Q: What does ML-r2SCAN+rVV10 give for melt-quenched amorphous W0.65Co0.14C0.21 (density 2.417 g/cm³) (remark: a learned potential made the glass)?
A: The Young's modulus is 284 GPa.

Task: estimate the ML-r2SCAN result for glassy W0.11Ni0.08Si0.81 (remark: a learned potential made the glass; the modulus is about 15% above a fully relaxed glass's).
Answer: Young's modulus 117 GPa

Task: estimate the ML-r2SCAN+rVV10 result for glassy La0.47Nb0.32Ta0.21O2.03 (remark: a learned potential made the glass).
Answer: Young's modulus 79 GPa

Task: estimate the ML-r2SCAN+rVV10 result for amorphous Nb-doped Ta2O5 (22 cation % Nb) (remark: a learned potential made the glass).
Answer: Young's modulus 86 GPa

Q: What does ML-r2SCAN+rVV10 give for glassy Ge0.18Sb0.53Te0.29 (remark: a learned potential made the glass)?
A: The Young's modulus is 29.8 GPa.

Task: estimate the ML-r2SCAN+rVV10 result for amorphous Ge64Si23Zr13 oxide (remark: a learned potential made the glass).
Answer: Young's modulus 53 GPa

Task: estimate the ML-r2SCAN+rVV10 result for a-Se-Ge-Te-Sb (30 at.% Ge, 18 at.% Te and 9 at.% Sb, balance Se) (remark: a learned potential made the glass).
Answer: Young's modulus 20.4 GPa

Task: estimate the ML-r2SCAN+rVV10 result for glassy Si0.38B0.29Ti0.17Zr0.16O1.855 (remark: a learned potential made the glass).
Answer: Young's modulus 61 GPa

Task: estimate the ML-r2SCAN+rVV10 result for glassy Y0.48Al0.3Ba0.22O1.39 (remark: a learned potential made the glass).
Answer: Young's modulus 84 GPa

Q: What does ML-r2SCAN+rVV10 give for amorphous Si-La-O (cation ratio Si:La = 51:49) (remark: a learned potential made the glass)?
A: The Young's modulus is 76 GPa.

Task: estimate the ML-r2SCAN+rVV10 result for glassy Hf0.51Y0.49O1.755 (remark: a learned potential made the glass).
Answer: Young's modulus 131 GPa

Q: What does ML-r2SCAN+rVV10 give for glassy Al0.14Ge0.15Te0.56Se0.15 (remark: a learned potential made the glass)?
A: The Young's modulus is 22.5 GPa.

Q: What does ML-r2SCAN+rVV10 give for amorphous Ga38Sn33Hf24Al5 oxide (remark: a learned potential made the glass)?
A: The Young's modulus is 133 GPa.

Task: estimate the ML-r2SCAN+rVV10 result for amorphous Ga92Zr8 oxide (remark: a learned potential made the glass).
Answer: Young's modulus 119 GPa

Task: estimate the ML-r2SCAN+rVV10 result for glassy La0.41Al0.35Ti0.16Sc0.08O1.58 (remark: a learned potential made the glass).
Answer: Young's modulus 98 GPa

Q: What does ML-r2SCAN+rVV10 give for glassy SiLaOxNy (Si:La = 86:14, O:N = 87:13) (remark: a learned potential made the glass)?
A: The Young's modulus is 82 GPa.

Task: estimate the ML-r2SCAN+rVV10 result for amorphous Fe54La46 oxide (remark: a learned potential made the glass).
Answer: Young's modulus 84 GPa

Q: What does ML-r2SCAN+rVV10 give for amorphous Si53Ta47 oxynitride with 49% N (remark: a learned potential made the glass)?
A: The Young's modulus is 135 GPa.

Task: estimate the ML-r2SCAN+rVV10 result for amorphous Ge49Si30Nb21 oxide (remark: a learned potential made the glass).
Answer: Young's modulus 50.6 GPa

Task: estimate the ML-r2SCAN+rVV10 result for amorphous Zr58Cr42 oxide (remark: a learned potential made the glass).
Answer: Young's modulus 88 GPa

Q: What does ML-r2SCAN+rVV10 give for glassy Sb0.38Te0.16Se0.46 (remark: a learned potential made the glass)?
A: The Young's modulus is 19.7 GPa.

Q: What does ML-r2SCAN+rVV10 give for glassy Zn0.8Nb0.11Si0.09O1.255 (remark: a learned potential made the glass)?
A: The Young's modulus is 88 GPa.

Task: estimate the ML-r2SCAN+rVV10 result for glassy Ga0.23Ge0.02Te0.75 (remark: a learned potential made the glass).
Answer: Young's modulus 22.7 GPa

Q: What does ML-r2SCAN+rVV10 give for glassy Bi0.18Te0.32Se0.5 (remark: a learned potential made the glass)?
A: The Young's modulus is 19.2 GPa.